| Compound | Symmetry | System | Method | Remark | Result |
|---|---|---|---|---|---|
| Pr2Sn3Ge(010) surface | Cmmm, #65 | - | ML-DFT (r2SCAN) | - | work function Φ 3.92 eV |
| GaSb/AlAs0.375Sb0.625 on AlSb(110) | - | - | ML-HSE06 + spin-orbit coupling | this method failed a lab check | VBO (GaSb − AlAs0.375Sb0.625) 0.55 eV |
| BaVS3 | Cc, #9 | Si replacing vanadium (Si_V) | ML-r²SCAN+rVV10 with HSE06 band edges | further charges may be stable | charge-state transition level (0/-) referenced to the VBM 0.94 eV |
| YHfNi2Al4 | Amm2, #38 | - | ML-DFT (r2SCAN) | - | shear modulus G 79 GPa |
| Cu3Ir/SiO2 gate stack | - | - | ML-DFT (r2SCAN) | a learned potential made the glass; this method failed a lab check | eWF 4.13 eV |
| MnHfO3 | C2/c | - | ML-r²SCAN+U | without LO-TO splitting | highest-frequency Γ mode without LO–TO splitting 731 cm-1 |
| Na3TaS4 | I-43m, #217 | - | ML-r²SCAN and r²SCAN+rVV10 | - | ε_inf 4.57 |
| ZnP2O6 | Pbcn | P vacancy | ML-hybrid DFT (HSE06) | further charges may be stable | charge-state transition level (0/-) referenced to the VBM 2.62 eV |
| solid solution of zirconium in tantalum at a temperature of 600 K | - | - | ML-DFT (r2SCAN) | - | free energy of grain boundary segregation -0.53 eV |
| Pt2CoGe | Fmmm | - | ML-DFT (r2SCAN) | - | ħω_p 2.18 eV |
| Cu2NiAs2 | P-31m, #162 | - | ML-DFT (r2SCAN) | - | shear modulus G 28.7 GPa |
| SiGe7Pt8S16O8 | P-1, #2 | - | ML-r²SCAN+rVV10 | - | electron band mass 0.73 m₀ |